Learned estimates of DFT results for known or invented materials (not first-principles results)

At the ML-r2SCAN+rVV10 with HSE06 band edges level, Ba3TiS5 (001) (I4/mcm) contacted by TbZn (100) (Pm-3m) (remark: this method failed a lab check; 4f levels left out) shows an n-type barrier height of 0.2 eV.
According to ML-r2SCAN with HSE06 band edges, a missing O atom in Be2I2O7 (#12) (in the growth that favours it most) (remark: further charges may be stable) has a ΔH_f (E_F = E_VBM + E_g/2) of 1.4 eV.
At the ML model of a dielectric-dependent hybrid with spin–orbit coupling level, the interface of BaTiO3 with LaScO3, pseudomorphic on CaZrO3(001) (remark: this method failed a lab check) shows a valence band offset E_v(first layer) − E_v(second layer) of 0.3 eV.
At the ML-r2SCAN+rVV10 level, Sb2S3 (#14) shows a shear modulus G of 13 GPa.
According to ML-r2SCAN+rVV10 with HSE06 band edges, R-3m Bi2GeTe4(0001) on P-4m2 InGaP2(100) [zincblende (110)] has a valence band offset E_v(film) − E_v(substrate) of -0.1 eV.
According to ML-r2SCAN+rVV10 with HSE06 band edges, the M′-fergusonite-type YTaO4 (−111)/Li (110) interface has an n-type barrier height of 0.8 eV.
According to ML-r2SCAN with HSE06's shift, amorphous Si74Mg18Y8 oxide (remark: a learned potential made the glass; this method failed a lab check) has an estimated Tauc bandgap E_g of 6.6 eV.
According to ML-r2SCAN+rVV10, Zn3Mg11Te14 (P-4m2) (temperature: 300) has an isotropic average of the lattice thermal conductivity tensor at 300 K without isotopic disorder (phonon Boltzmann equation, r2SCAN meta-GGA) of 8 W/(m·K).
At the ML-DFT-HSE06 level, SrSi2B2O8 (Pmm2) shows an estimated band-gap energy of 7.6 eV.
According to ML-r2SCAN+U, Rb2CrCl5·H2O (#62) has an effective mass of holes of 8 m₀.
According to ML-r2SCAN with HSE06 band edges, Al on O's site in WAs6O12 (R-3) (remark: further charges may be stable) has a (-/0) acceptor level above the valence band of 2.4 eV.
According to ML-HSE06 with spin–orbit coupling, the interface of InP with Si0.6875Ge0.3125, pseudomorphic on Si0.40625Ge0.59375(001) (remark: this method failed a lab check) has a conduction band offset E_c(second layer) − E_c(first layer) of -0.2 eV.